These calculated values have been blurred a little, so none is exact

## hafnon (hafnium silicate), P_Si–V_O complex
approximate HSE06 results
E_bind ((P_Si-V_O)⁺ from P_Si⁺ + V_O⁰, energy cost of separating the pair): 0.88 eV

## theta-alumina, N_O–V_Al complex
approximate HSE06 results
remark: N_O–v_Al(+4) may not be converged; N_O–v_Al can rearrange into a lower defect
(4+/3+) defect level above the top of the valence band: 0.58 eV

## quartz-type germanium dioxide, N_O–P_Ge complex
approximate HSE06 results
(+/0) defect level above the top of the valence band: 2.23 eV

## orthorhombic yttrium fluoride (Pnma), potassium hopping between interstitial positions, orthorhombic, singly positive
approximate r2SCAN results
migration barrier height along [0 1 0]: 0.46 eV

## cubic boron nitride (F4̄3m), vacancy-mediated yttrium diffusion on the boron sublattice, zinc-blende, triply negative
approximate r2SCAN results
energy barrier for three-dimensional migration: 5.15 eV

## monoclinic ordered Hf₀.₅Zr₀.₅O₂ (Pc), Sr_Hf–Sr_Hf complex, ordered mixed crystal
approximate HSE06 results
E_bind ((Sr_Hf-Sr_Hf)²⁻ from Sr_Hf²⁻ + Sr_Hf⁰, energy cost of separating the pair): 0.35 eV

## diamond-cubic germanium, Sb_Ge–Oᵢ complex
approximate HSE06 results
E_bind ((Sb_Ge-Oᵢ)⁺ from Sb_Ge⁺ + Oᵢ⁰, energy cost of separating the pair): -0.28 eV

## 2H-WSe2 (P63/mmc), P on Se's site next to Ta on W's site
approximate HSE06 results
E_bind (neutral defects, energy cost of separating the pair): 0.01 eV

## bixbyite In2O3 (Ia-3), Mo on In's site next to interstitial O
approximate HSE06 results
(+/0) defect level below the bottom of the conduction band: 0.8 eV

## β-gallium oxide (C2/m), C_O–Zr_Ga complex
approximate HSE06 results
(+/−) defect level above the top of the valence band: 3.39 eV

## ZrO2 (P42/nmc), F migration by the vacancy mechanism, tetragonal, on O's site, paired with a vacancy of O, charge +1
approximate r2SCAN results
remark: At the highest saddle the closed shell isn't the lowest electronic state
migration energy for two-dimensional diffusion in the (0 0 1) plane: 1.95 eV

## cubic gallium phosphide, S_P–S_P complex
approximate HSE06 results
E_bind ((S_P-S_P)²⁺ from S_P⁺ + S_P⁺, energy cost of separating the pair): 0.16 eV